ML-r2SCAN+rVV10 shifted to the HSE06 gap gives monoclinic HfRbSe₂F in P2₁/m, no. 11 a threshold energy for direct absorption of 1 per micrometer of 2.50 eV. ML-r2SCAN+U+rVV10 shifted to the HSE06 gap gives orthorhombic SnFe<sub>3</sub>Fr<sub>8</sub>At<sub>6</sub>Br<sub>18</sub> in Imm2 a threshold energy for direct absorption of 1 per micrometer of 1.05 eV. ML-r2SCAN+rVV10 shifted to the HSE06 gap gives monoclinic C<sub>19</sub>H<sub>15</sub>N<sub>3</sub>ONb in P2<sub>1</sub> a threshold energy for direct absorption of 1 per micrometer of 2.08 eV. ML-r2SCAN+rVV10 shifted to the HSE06 gap gives orthorhombic Sn<sub>8</sub>TlK<sub>7</sub>Sb<sub>8</sub>Te<sub>24</sub> in P2<sub>1</sub>2<sub>1</sub>2<sub>1</sub> a threshold energy for direct absorption of 1 per micrometer of 1.16 eV. ML-r2SCAN+rVV10 shifted to the HSE06 gap predicts that orthorhombic NbK<sub>2</sub>AtBr<sub>5</sub> in Fmm2 has a threshold energy for direct absorption of 1 per micrometer of 1.65 eV. ML-r2SCAN+rVV10 shifted to the HSE06 gap gives triclinic C<sub>22</sub>H<sub>40</sub>N<sub>6</sub>FeO<sub>2</sub> in P-1 a threshold energy for direct absorption of 1 per micrometer of 5.22 eV. ML-r2SCAN+U shifted to the HSE06 gap gives Ba3Tm2Si4O14 in C2/c a threshold energy for direct absorption of 1 per micrometer of 6.86 eV. ML-r2SCAN+U shifted to the HSE06 gap predicts that triclinic chromium titanium fluoride CrTiF₆ in P-1, no. 2 has a threshold energy for direct absorption of 1 per micrometer of 2.90 eV. ML-r2SCAN+U shifted to the HSE06 gap predicts that tetragonal GaNbMoO<sub>6</sub> (gallium niobium molybdenum oxide) in P4<sub>2</sub>nm has a threshold energy for direct absorption of 1 per micrometer of 1.75 eV. ML-r2SCAN+rVV10 shifted to the HSE06 gap gives monoclinic Ga<sub>2</sub>GeBr<sub>6</sub> in Pm a threshold energy for direct absorption of 1 per micrometer of 3.67 eV. ML-r2SCAN shifted to the HSE06 gap predicts that Ac2V4Hg2O15 in Iba2 has a threshold energy for direct absorption of 1 per micrometer of 4.03 eV. ML-r2SCAN+rVV10 shifted to the HSE06 gap predicts that orthorhombic Bi<sub>2</sub>CuSbSr<sub>5</sub> in Cmc2<sub>1</sub> has a threshold energy for direct absorption of 1 per micrometer of 1.00 eV. ML-r2SCAN+rVV10 shifted to the HSE06 gap predicts that orthorhombic AgRb<sub>2</sub>At<sub>3</sub> in Immm has a threshold energy for direct absorption of 1 per micrometer of 3.00 eV. ML-r2SCAN+U shifted to the HSE06 gap predicts that monoclinic MnKHSb<sub>3</sub>O<sub>10</sub> in C2/c has a threshold energy for direct absorption of 1 per micrometer of 3.17 eV. ML-r2SCAN shifted to the HSE06 gap predicts that monoclinic Mg<sub>2</sub>Zr<sub>7</sub>O<sub>16</sub> (magnesium zirconium oxide) in Cm has a threshold energy for direct absorption of 1 per micrometer of 5.71 eV. ML-r2SCAN shifted to the HSE06 gap predicts that triclinic In<sub>3</sub>SrGeF<sub>9</sub> in P-1 has a threshold energy for direct absorption of 1 per micrometer of 3.00 eV. ML-r2SCAN+U shifted to the HSE06 gap gives Rb5Cr3O6 in I-42d a threshold energy for direct absorption of 1 per micrometer of 2.50 eV. ML-r2SCAN+rVV10 shifted to the HSE06 gap predicts that tetragonal CdK<sub>2</sub>I<sub>2</sub>F<sub>2</sub> in I4/mmm has a threshold energy for direct absorption of 1 per micrometer of 4.04 eV. ML-r2SCAN shifted to the HSE06 gap with spin–orbit coupling gives orthorhombic Bi<sub>3</sub>AlS<sub>6</sub> (bismuth aluminum sulfide) in Cmc2<sub>1</sub> a threshold energy for direct absorption of 1 per micrometer of 1.64 eV. ML-r2SCAN shifted to the HSE06 gap gives tetragonal ZnHgGe<sub>2</sub>As<sub>4</sub> in I-4 a threshold energy for direct absorption of 1 per micrometer of 0.45 eV. ML-r2SCAN+rVV10 shifted to the HSE06 gap gives trigonal Mo<sub>3</sub>WSe<sub>4</sub>S<sub>4</sub> in P3m1 a threshold energy for direct absorption of 1 per micrometer of 1.80 eV. ML-r2SCAN shifted to the HSE06 gap predicts that monoclinic ScBiGeO<sub>5</sub> in C2/c has a threshold energy for direct absorption of 1 per micrometer of 4.31 eV. ML-r2SCAN+rVV10 shifted to the HSE06 gap predicts that tetragonal intermetallic Sr<sub>8</sub>CuBi<sub>5</sub> in I-4 has a threshold energy for direct absorption of 1 per micrometer of 1.15 eV. ML-r2SCAN shifted to the HSE06 gap predicts that tetragonal B<sub>7</sub>SbN<sub>8</sub> in P4<sub>2</sub>/m has a threshold energy for direct absorption of 1 per micrometer of 3.86 eV.